Rough figures, taken from calculations and perturbed at random.

Approximate r2SCAN energy at the Si site in the second atomic layer of Si0.5Ge0.5 relative to the main interface site for Sb substituting for Ge or Si at the interface between Si0.5Ge0.5 and the Ge(001) substrate (at a coverage of 1.55 × 10¹⁴ atoms cm⁻²) (remark: the alloy is an ordered stand-in): 0.07 eV.
If you need the per-defect segregation energy for a Σ3(112) grain boundary in Cu with S at interstitial site 1, O at interstitial site 2 and substitutional O at the tight site, approximate r2SCAN gives -0.7 eV.
For the change in band lineup (In0.5Al0.5As minus In0.5Ga0.5As) for P in place of As at the interface of In0.5Al0.5As on In0.5Ga0.5As(001) (1.44×10¹⁴ per cm²), the approximate r2SCAN value is about 0.03 eV.
Using approximate r2SCAN, we find that the upper limit of the migration energy within the (2 0 -1) plane for Ni interstitial migration in θ-Al2O3 (neutral) is 2.51 eV.
The approximate r2SCAN functional places the grain-boundary segregation free energy ΔG_seg for Co in Ta at 750 K at -1.19 eV.
For Os solute in Ir at 400 K, the most negative segregation energy at the approximate r2SCAN level of theory is about -0.24 eV.
The short answer is that the approximate HSE06 binding energy Eb (neutral pair from neutral constituents, positive means attraction) for N_C-N_C in diamond (C) is about 3.7 eV.
In approximate r2SCAN, the lowest calculated energy vs. the NN pair (charge 0, separation 4.34 Å) associated with Sc_Hf-F_O in o-HfO2 (Pca2_1, #29) is about 0.49 eV.
At the approximate HSE06 (Ansatz, unrelaxed, spin orbit: False) level, the energy change on segregation from the bulk for Sb for Si in plane 1 (site 2, with 1 Ti and 4 Si as neighbours) at a contact of amorphous Ti0.50Si0.50 on Si, wide sample 9 is -0.6 eV.
Approximate r2SCAN (VASP, on a learned potential's structure, mesh ang: 32) | a Σ5(310) CSL boundary in Cu decorated with S at interstice no. 1 | per-defect segregation energy | -0.56 eV
